Formula, Space group, System, Functional, Remark, Result
InGaP2(001)–Pd3Sn interface, -, -, ML-r2SCAN, -, interfacial energy per unit area (γ_int) 0.45 J m-2
Ta2AlB6, P6/mmm, -, ML-r2SCAN+rVV10, -, bulk modulus B 271 GPa
BrCl, No. 63, -, ML-HSE06, -, high-frequency relative permittivity 4.60
TiO2(101) [P42/mnm] deposited on CaIn2P2(0001) [P63/mmc], -, -, ML-r2SCAN+rVV10, this method failed a lab check, interface separation energy 1.16 J m-2
amorphous Ba0.5Zr0.5O1.29N0.14 on GaSb, -, -, ML-r2SCAN with hybrid band edges, a learned potential made the glass; this method failed a lab check, conduction-band offset (Ba0.5Zr0.5O1.29N0.14 minus GaSb) 1.91 eV
cesium gold arsenide Cs5AuAs2, No. 194, strontium on the gold site, ML-HSE06, further charges may be stable, donor level (1+/0) above Ev 0.77 eV
β-Ga2O3(100)–ErGa3 interface, -, -, ML-r2SCAN, -, interfacial energy per unit area (γ_int) -2.19 J m-2
neodymium magnesium silicide Nd2MgSi2, No. 127, -, ML-r2SCAN, -, bulk modulus B 73 GPa
thallium thorium chloride Tl3ThCl7, No. 8, -, ML-r2SCAN+rVV10, -, conduction-band effective mass 3.7 m_0
ThTi5Co5GeC6, No. 12, -, ML-r2SCAN, -, ΔEf -0.52 eV/atom
AgFe3Sb2Te2, No. 115, "neutral tellurium vacancy, Te-rich", ML-r2SCAN+rVV10, -, E_f 2.15 eV
RbDyO2(0001) [R-3m]/BiNbO4(010) [Pnna], -, -, ML-r2SCAN+rVV10 with HSE06 band edges, 4f levels left out, valence-band offset (RbDyO2 minus BiNbO4) 1.36 eV